Nb₅Te₄ in C2/m, No. 12, (2 0 -1) slab
functional: ML-DFT (r2SCAN)
work function Φ: 3.98 eV

glassy GeSbSe (atomic ratio Ge:Sb:Se = 34:19:47)
functional: ML-r²SCAN+rVV10
remark: a learned potential made the glass
ΔE_f: -0.10 eV/atom

glassy GeTeSe (atomic ratio Ge:Te:Se = 10:74:16)
functional: ML-r²SCAN+rVV10
remark: a learned potential made the glass
volumetric mass density: 5.39 g/cm³

CaLuF₅ in C2/c, No. 15
functional: ML-r²SCAN+U and HSE06
high-frequency dielectric constant: 2.17

Y6Be3VS14 in I-42d, (102) surface
functional: ML-r²SCAN+rVV10
IP: 5.20 eV

Zn5OSe4 in I-4m2
functional: ML-DFT (r2SCAN)
optical dielectric constant calculated with r2SCAN: 6.37

TaAl₃ in I4/mmm, No. 139, (1 1 0) slab
functional: ML-DFT (r2SCAN)
work function Φ: 4.07 eV

amorphous In70Hf21W9 oxide
functional: ML-r²SCAN+rVV10
remark: a learned potential made the glass
volumetric mass density: 7.48 g/cm³